Approximate values: calculated results with some random noise added.

The approximate HSE value of the interface segregation energy with respect to a bulk-like site in GaAs for O substituting for As at the In0.25Ga0.75As/GaAs(001) heterointerface (incorporated dose: 1.56x10^14 at/cm2) is about -0.35 eV.
Density functional theory with approximate r2SCAN+rVV10 with HSE06 band edges puts the conduction band offset E_c(GaSe) − E_c(K3As) for ε-GaSe(0001) grown on hexagonal potassium arsenide (0001) at about -0.05 eV.
For reference, the approximate r²SCAN GB segregation free energy for Rh-doped Ta at 400 K is about -0.29 eV.
This section concerns the (Sn_Ga–Va_As) defect complex in ZB gallium(III) arsenide (remark: Sn_Ga–v_As can rearrange into a lower defect), whose metastable (+/0) charge transition level below the CBM in approximate HSE is about 0.48 eV.
Approximate PBE0 metastable (0/−) charge transition level above the VBM for the (Mg_Ga–Va_Ga) defect complex in monoclinic gallia (remark: Mg_Ga–v_Ga(0) can rearrange into a lower defect; Mg_Ga–v_Ga(-1) has rearranged away from the named sites; Mg_Ga–v_Ga can rearrange into a lower defect): 1.9 eV.
The value we adopt for the approximate r²SCAN binding energy E_b for (Pt_Si-F_i)′ formed from Pt_Si^× + F_i′ (> 0 is attractive) of the (Pt_Si–F_i) defect complex in diamond cubic silicon is 0.41 eV.
What does approximate HSE give for the binding energy E_b for neutral defects (> 0 is attractive) of F on O's site next to Ga on Sn's site in rutile SnO2 (P42/mnm)? about 3.6 eV.
Within the approximate HSE06 + SOC approximation, the valence band offset E_v(In0.1875Ga0.8125As) − E_v(In0.3125Al0.6875As) for In0.1875Ga0.8125As/In0.3125Al0.6875As on AlAs(110) takes the value about 0.29 eV.
For the (Al_Si–Al_Si) defect complex in c-silicon, the (−/2−) charge transition level above the VBM expected from approximate HSE is about 1.04 eV.
Based on approximate HSE, the substitutional impurity energy in the bulk of the silicon, referenced to the principal interfacial site for gallium substituted for germanium or silicon at the interface of Ge grown on Si(111) (incorporated dose: 1.95x10^14 at/cm2) is estimated at about 0.47 eV.
